Rough figures, taken from calculations and perturbed at random

Crystal & Symmetry & System & Method & Remark & Result \\
\hline
ordered Hf$_{0.5}$Zr$_{0.5}$O$_{2}$ & No. 7 & pair made of Hf-site Ti and Hf-site Al, an ordered alloy & approximate HSE06 & Al_Hf–Ti_Hf can rearrange into a lower defect & transition level ε(2-/3-) measured from the VBM 5.49 eV \\
monoclinic ZrO$_{2}$ & - & pair made of Zr-site Si and Zr-site Hf & approximate HSE06 & - & binding energy of the complex (neutral pair from neutral constituents, positive means attraction) -0.05 eV \\